Surrogate-model predictions

We ran ML-r²SCAN+rVV10 on cubic LuRh2 (110) deposited on orthorhombic YAlO3 (100) (remark: this method failed a lab check: work of separation) and found that its work of separation is 2.18 J/m².
We ran ML-r²SCAN+rVV10 on P6/mmm SrAg5(10-10) on P-6m2 NbN(10-10) and found that its work of separation is 1.93 J/m².
We ran ML-r²SCAN+rVV10 on P-6m2 WN(10-10) on Pm-3m TaIr3(100) and found that its work of separation is 3.63 J/m².
We ran ML-r²SCAN+rVV10 on P4/mbm Nb3B2(111) on P-3m1 ZrTe2(0001) and found that its work of separation is 1.64 J/m².
When tetragonal Ti5Te4 (100) deposited on tetragonal Nb5Si3 (101) is calculated with ML-r²SCAN+rVV10, the work of separation is 1.79 J/m².
When orthorhombic Cu3Sn (100) deposited on cubic Pt (100) is calculated with ML-r²SCAN+rVV10, the work of separation is 3.82 J/m².
We ran ML-r²SCAN+rVV10 on cubic ScS (100) deposited on cubic YZn (110) and found that its work of separation is 1.26 J/m².
When P-3m1 Ba5Ta4O15(0001) on Pnma LaGaO3(110) is calculated with ML-r²SCAN+rVV10, the work of separation is 1.11 J/m².
We ran ML-r²SCAN+rVV10 on cubic TaN (100) deposited on tetragonal Mo2N (101) and found that its work of separation is 3.92 J/m².
We ran ML-r²SCAN+rVV10 on monoclinic Cu6Sn5 (100) deposited on tetragonal In (110) and found that its work of separation is 1.26 J/m².
We ran ML-r²SCAN+rVV10 on P63/mmc PdTe(10-10) on P42/mnm CrO2(110) and found that its work of separation is 0.79 J/m².
When Ca(111) on GeO2(100) (rutile structure) is calculated with ML-r²SCAN+rVV10 (remark: this method failed a lab check: a work of adhesion's change between two substrates), the work of separation is 2.45 J/m².
We ran ML-r²SCAN+rVV10 on hexagonal Sc5Si3 (10-10) deposited on trigonal MgBr2 (0001) (remark: this method failed a lab check: work of separation) and found that its work of separation is 0.43 J/m².
We ran ML-r²SCAN+rVV10 on cubic Ca2Nb2O7 (110) deposited on orthorhombic Y3TaO7 (100) and found that its work of separation is 2.5 J/m².
We ran ML-r²SCAN+rVV10 on cubic Al (111) deposited on orthorhombic Sr2SnS4 (100) (remark: this method failed a lab check: work of separation) and found that its work of separation is 0.51 J/m².
We ran ML-r²SCAN+rVV10 on monoclinic Ga2O3 (100) deposited on tetragonal InGaAs2 (001) [zincblende (100)] and found that its work of separation is 0.57 J/m².
When the Cu3Au (111)/LaB6 (111) interface is calculated with ML-r²SCAN+rVV10 (remark: this method has passed no lab check, and failed one on pairs that react), the work of separation is 1.72 J/m².
We ran ML-r²SCAN+rVV10 on cubic Cu3NbSe4 (110) deposited on cubic ScF3 (110) and found that its work of separation is 0.56 J/m².
We ran ML-r²SCAN+rVV10 on tetragonal Cu2CdSnS4 (001) deposited on tetragonal AgLaOS (102) and found that its work of separation is 0.72 J/m².
We ran ML-r²SCAN+rVV10 on tetragonal Cr5B3 (001) deposited on hexagonal Nb5N6 (10-10) and found that its work of separation is 5.04 J/m².
We ran ML-r²SCAN+rVV10 on P63/mmc Zr(10-11) on I-42m Cu2CdSnTe4(001) (remark: this method failed a lab check: work of separation) and found that its work of separation is 2.51 J/m².
When I4/mmm Mn3Ga(001) on Pnma Ni2Si(001) is calculated with ML-r²SCAN+rVV10, the work of separation is 3.92 J/m².
When P63/mcm Zr5Si3(0001) on Fm-3m PtIn2(111) is calculated with ML-r²SCAN+rVV10, the work of separation is 3.18 J/m².
When the Cu (111)/CaTiO3 (100) interface is calculated with ML-r²SCAN+rVV10 (remark: this method failed a lab check: a work of adhesion's change between two substrates), the work of separation is 0.89 J/m².